ML-r2SCAN shifted to the HSE06 gap predicts that LiK3Zr2Te6 [C2/m, No. 12] has a long-wavelength refractive index of 2.8.

ML-r2SCAN+rVV10 shifted to the HSE06 gap predicts that CsRbSiSSe2 [C2/m] has a long-wavelength refractive index of 2.0.

ML-r2SCAN shifted to the HSE06 gap gives CeMg2MnHg4N6 [I4122, No. 98] a long-wavelength refractive index of 3.2.

ML-r2SCAN shifted to the HSE06 gap predicts that MnHgS2 [Pna21] has a long-wavelength refractive index of 2.5.

ML-r2SCAN+rVV10 shifted to the HSE06 gap gives KRb2Li3Cd3Br12 [P-1, No. 2] a long-wavelength refractive index of 1.8.

ML-r2SCAN+rVV10 shifted to the HSE06 gap predicts that RbSnSbTe3 [P21/m, No. 11] has a long-wavelength refractive index of 3.6.

ML-r2SCAN shifted to the HSE06 gap gives Rb9YNbAg3O7 [C2/c] a long-wavelength refractive index of 2.0.

ML-r2SCAN+rVV10 shifted to the HSE06 gap predicts that Sc2Ag2O3Se [P1] has a long-wavelength refractive index of 2.5.

ML-r2SCAN+rVV10 shifted to the HSE06 gap gives InKPoSe4 [Cm] a long-wavelength refractive index of 3.0.

ML-r2SCAN+rVV10 shifted to the HSE06 gap predicts that GeP2Se6 [R3, No. 146] has a long-wavelength refractive index of 3.1.

ML-r2SCAN+U+rVV10 shifted to the HSE06 gap predicts that Cu2Sn2BiAuF9 [C2/m] has a long-wavelength refractive index of 2.1.

ML-r2SCAN shifted to the HSE06 gap predicts that Ni3Mo2O9 [P-1] has a long-wavelength refractive index of 2.2.

ML-r2SCAN+rVV10 shifted to the HSE06 gap gives C11H16BNO4 [P21, No. 4] a long-wavelength refractive index of 1.7.

ML-r2SCAN+rVV10 shifted to the HSE06 gap predicts that C8H7ClO2S [P21/c, No. 14] has a long-wavelength refractive index of 1.8.

ML-r2SCAN+rVV10 shifted to the HSE06 gap gives Ca2Ti2O5Cl2 [I4/mmm, No. 139] a long-wavelength refractive index of 2.0.

ML-r2SCAN shifted to the HSE06 gap gives YRbSeS [P1, No. 1] a long-wavelength refractive index of 2.1.